Machine-learning estimates, not calculations

## tetragonal O₃SrTi, Geᵢ diffusion, doubly positive
estimated r2SCAN results
migration barrier: 1.02 eV

## Al2O3 [R-3c], Ta migration by the interstitial mechanism, corundum, charge +3
estimated HSE06 results
migration barrier: 3.48 eV